Machine-learning estimates, not calculations

| Formula | Space group | Case | Theory | Result |
|---|---|---|---|---|
| zinc telluride | No. 216 | defect pair of scandium incorporated on the zinc sublattice and a vanadium interstitial defect | estimated HSE06 | pairing energy for (Sc_Zn–vanadium_i)³⁺ formed from Sc_Zn⁺ + vanadium_i²⁺ (isolated defects minus complex) -0.44 eV |
| baddeleyite-type hafnium oxide | - | Nb_Hf–Na_i | ML-estimated HSE06 | pairing energy for Fermi level at the host's own trapped hole's level (isolated defects minus complex) -0.08 eV |
| sphalerite (zinc sulfide) | - | Zr_Zn–Ni_i | surrogate HSE06 | pairing energy for EF at the VBM (isolated defects minus complex) -1.6 eV |
| 3C-SiC | F-43m | Nb on C's site next to O on C's site | ML-predicted HSE06 | pairing energy for neutral defects (isolated defects minus complex) 1.34 eV |
| 2H-molybdenum disulfide | - | As_S–O_i | ML-estimated HSE06 | pairing energy for EF at midgap (isolated defects minus complex) 0.03 eV |
| hafnium silicate | No. 141 | Zn_Si–Co_i | ML-predicted HSE06 | pairing energy for (Zn_Si–Co_i)²⁺ formed from Zn_Si⁰ + Co_i²⁺ (isolated defects minus complex) 1.93 eV |
| quartz (silica) | No. 154 | Li_Si–Se_O | ML-HSE06 | pairing energy for EF at the CBM (isolated defects minus complex) 1.02 eV |
| HZO | No. 7 | La_Zr–Se_O, an ordered alloy | estimated HSE06 | pairing energy for (La_Zr–Se_O)³⁺ formed from La_Zr⁻ + Se_O⁴⁺ (isolated defects minus complex) 1.1 eV |
| zinc-blende SiGe | - | Bi_Ge–Ga_Si, an ordered alloy | ML-HSE06 | pairing energy for neutral defects (isolated defects minus complex) 1.57 eV |
| IGZO | No. 10 | P_In–Sn_In, an ordered alloy | estimated HSE06 | pairing energy for EF at midgap (isolated defects minus complex) -0.48 eV |
| diamond cubic silicon | - | As_Si–Re_Si | ML-HSE06 | pairing energy for (As_Si–Re_Si)⁰ formed from As_Si⁺ + Re_Si⁰ + e⁻ (isolated defects minus complex) 0.68 eV |
| rutile SnO2 | P42/mnm | P on Sn's site next to Zn on Sn's site | ML-HSE06 | pairing energy for (P_Sn–Zn_Sn)⁺ formed from P_Sn⁺ + Zn_Sn⁰ (isolated defects minus complex) 0.81 eV |
| hexagonal gallium nitride | - | B_Ga–C_i | surrogate HSE06 | pairing energy for (B_Ga–C_i)⁰ formed from B_Ga⁰ + C_i⁰ (isolated defects minus complex) 1.73 eV |
| ZB gallium arsenide | - | B_Ga–Hf_Ga | estimated HSE06 | pairing energy for (B_Ga–Hf_Ga)⁺ formed from B_Ga⁰ + Hf_Ga⁺ (isolated defects minus complex) 0.03 eV |
| bromellite (beryllium oxide) | - | C_O–Si_Be | ML-HSE06 | pairing energy for neutral defects (isolated defects minus complex) 8.44 eV |
| zinc-blende InP | F-43m | Be on In's site next to interstitial Mn | ML-predicted HSE06 | pairing energy for (Be_In–Mn_i)⁰ formed from Be_In⁻ + Mn_i⁺ (isolated defects minus complex) 0.73 eV |
| cubic scandium oxide | No. 206 | C_Sc–Mn_Sc | estimated HSE06 | pairing energy for (C_Sc–Mn_Sc)⁵⁻ formed from C_Sc³⁻ + Mn_Sc²⁻ (isolated defects minus complex) -0.04 eV |
| hexagonal La2O3 | P-3m1 | Zn on La's site next to interstitial Co | estimated HSE06 | pairing energy for (Zn_La–Co_i)³⁺ formed from Zn_La⁰ + Co_i³⁺ (isolated defects minus complex) 0.98 eV |
| monoclinic ZrO2 | P21/c | Ca on Zr's site next to Sn on Zr's site | surrogate HSE06 | pairing energy for EF at the CBM (isolated defects minus complex) -0.51 eV |
| bixbyite indium oxide | - | Ge_In–N_i | ML-predicted HSE06 | pairing energy for neutral defects (isolated defects minus complex) 1.25 eV |
| α-alumina | No. 167 | P_Al–Fe_i | surrogate HSE06 | pairing energy for (P_Al–Fe_i)⁴⁺ formed from P_Al²⁺ + Fe_i²⁺ (isolated defects minus complex) -1.25 eV |
| cubic ceria | - | Be_Ce–C_Ce | ML-predicted HSE06 | pairing energy for (Be_Ce–C_Ce)⁰ formed from Be_Ce⁰ + C_Ce⁰ (isolated defects minus complex) 1.28 eV |
| beta-gallium oxide | No. 12 | F_O–Ta_Ga | ML-estimated HSE06 | pairing energy for EF at the CBM (isolated defects minus complex) 0.01 eV |
| quartz-type germanium dioxide | - | Te_O–Ti_Ge | ML-predicted HSE06 | pairing energy for (Te_O–Ti_Ge)⁺ formed from Te_O⁺ + Ti_Ge⁰ (isolated defects minus complex) 0.61 eV |